Estimated by a model fitted to DFT

Formula; Theory; Remark; Result
tetragonal TaTe₄(110)/monoclinic MgV₂O₆(001); estimated r2SCAN+rVV10; this method failed a lab check: work of separation; interface separation energy 0.26 J/m2
tetragonal ZrAl₃(001)/orthorhombic V₃B₄(110); estimated r2SCAN+rVV10; -; interface separation energy 3.33 J/m2
cubic Pd(100)/orthorhombic Ta₅B₆(111); estimated r2SCAN+rVV10; -; interface separation energy 4.41 J/m2
Pa-3 PdAs2(111) on P63/mmc WS2(0001); estimated r2SCAN+rVV10; this method failed a lab check: work of separation; interface separation energy 0.72 J/m2
hexagonal Ru(0001)/tetragonal FePt(101); estimated r2SCAN+rVV10; -; interface separation energy 4.97 J/m2
W(110)–Pd-terminated delafossite-structured PdCoO₂(0001) interface; estimated r2SCAN+rVV10; this method has passed no lab check, and failed one on pairs that react; work of interfacial separation per unit area 6.04 J/m2
W(110) (Pm-3n)/orthorhombic Sc₂Te₃(001); estimated r2SCAN+rVV10; this method failed a lab check: work of separation; interface separation energy 1.94 J/m2
Pm-3m Ca3SnO(110) on Fm-3m PbTe(110); estimated r2SCAN+rVV10; -; interface separation energy 1.2 J/m2
tetragonal Ta₂Si(112)/cubic Al(100); estimated r2SCAN+rVV10; -; interface separation energy 3.33 J/m2
monoclinic Co₂Al₉(001)/hexagonal V₂GaC(0001); estimated r2SCAN+rVV10; -; interface separation energy 4.34 J/m2
tetragonal IrO₂(110)/cubic SrSe(100); estimated r2SCAN+rVV10; this method failed a lab check: work of separation; interface separation energy 1.12 J/m2
tetragonal Pt₂Si(100)/cubic HfC(100); estimated r2SCAN+rVV10; -; interface separation energy 2.61 J/m2